At the ML-DFT (r2SCAN) level, MnPd₁₂Sn₃ in #123 shows an estimated band gap in the presence of spin-orbit coupling of 0.00 eV.
According to ML-r2SCAN+rVV10, Pnma GeSe(001) on Pm-3m SrTiO3(100), fit 2 has an interface dipole (ID) of 0.48 eV.
According to ML-DFT (r2SCAN), Ca₂Au₅Zn₂ in #123 has an RMS Fermi velocity of 9.0 ×10⁵ m/s.
At the ML-DFT (r2SCAN) level, Cu₁₁P₆O₂₆ in #2 shows a 13 component of the elastic stiffness tensor in Voigt notation of 71 GPa.